# Learned estimates of DFT results (not calculations)

Formula; Method; Remark; Work of separation [J m-2]
ThNi2(10-11)/cubic CdSe(100) interface; ML-r²SCAN+rVV10; this method failed a lab check; 1.93
CaMg2Sb2(0001)/TeO2(110) interface; ML-r²SCAN+rVV10; this method failed a lab check; 1.24
ThCl4(001)/NbPd3(112) interface; ML-r²SCAN+rVV10; this method failed a lab check; 1.05
P4/mbm YB4(100) on Fd-3m MgAl2O4(100); ML-r²SCAN+rVV10; this method failed a lab check; 2.65
hexagonal MoTe2(0001)/SnTe(111) interface; ML-r²SCAN+rVV10; this method failed a lab check; 0.31
I41/amd YSi2(001) on P-4m2 InGaSb2(001) [zincblende (100)]; ML-r²SCAN+rVV10; this method failed a lab check; 1.10
GeS(100)/Mg3Nb6O11(01-12) interface; ML-r²SCAN+rVV10; this method failed a lab check; 1.22
NbO(100)/ZnSe(110) interface; ML-r²SCAN+rVV10; this method failed a lab check; 1.77
CaF2(111)/LaOCl(001) interface; ML-r²SCAN+rVV10; this method failed a lab check; 0.42
Cu2ZnGeS4(001)/BaHI(001) interface; ML-r²SCAN+rVV10; this method failed a lab check; 0.41
CuBSe2(110)/YPtSb(110) interface; ML-r²SCAN+rVV10; this method failed a lab check; 0.95
GeAsSe(001)/InGaN2(010) [wurtzite (10-10)] interface; ML-r²SCAN+rVV10; this method failed a lab check; 0.67
Mg(0001)/monoclinic BiVO4(110) interface; ML-r²SCAN+rVV10; this method failed a lab check; 1.50
Fd-3m LuIr2(111) on P21/c Pt5Se4(001); ML-r²SCAN+rVV10; this method failed a lab check; 2.73
Fe(110)/cubic ZrO2(111) interface; ML-r²SCAN+rVV10; this method failed a lab check; 1.62
Te(10-10)/MoN(10-11) interface, lattice match 2; ML-r²SCAN+rVV10; this method failed a lab check; 1.81
AgTaF6(110)/SrTiO3(110) interface; ML-r²SCAN+rVV10; this method failed a lab check; 1.23
Te(10-10)/RbCaF3(110) interface; ML-r²SCAN+rVV10; this method failed a lab check; 0.26
Ba2ZrS4(001)/BaSe3(001) interface, lattice match 2; ML-r²SCAN+rVV10; this method failed a lab check; 0.35
K3As(0001)/InSe(0001) (P-6m2) interface; ML-r²SCAN+rVV10; this method failed a lab check; 0.37
NbIr3(100)/SnF3(110) interface; ML-r²SCAN+rVV10; this method failed a lab check; 1.65
Ta2N(0001)/InN(11-20) interface; ML-r²SCAN+rVV10; this method failed a lab check; 4.14
PtAs2(110)/BaGeO3(001) interface; ML-r²SCAN+rVV10; this method failed a lab check; 0.62
PaIr3(111)/cubic CdS(110) interface; ML-r²SCAN+rVV10; this method failed a lab check; 1.90
Cu3Sn(001)/ZrMo2(111) interface; ML-r²SCAN+rVV10; this method failed a lab check; 3.73
P42/mnm TiO2(100) on Ia-3 Mg3P2(110); ML-r²SCAN+rVV10; this method failed a lab check; 1.09
NaBiO3(0001)/monoclinic BiVO4(11-1) interface; ML-r²SCAN+rVV10; this method failed a lab check; 0.67
Li(110)/Ba2ZnO3(001) interface; ML-r²SCAN+rVV10; this method failed a lab check; 0.95
R-3c Ga2O3(0001) on P63/mmc Pt2Si3(0001); ML-r²SCAN+rVV10; this method failed a lab check; 2.05
P63/mmc Mg(0001) on I-42d MgGeP2(100); ML-r²SCAN+rVV10; this method failed a lab check; 1.34
Ta2N(0001)/InAs(110) interface; ML-r²SCAN+rVV10; this method failed a lab check; 2.80
Ba2ZnSb2(010)/CaZn2As2(10-11) interface, lattice match 3; ML-r²SCAN+rVV10; this method failed a lab check; 0.65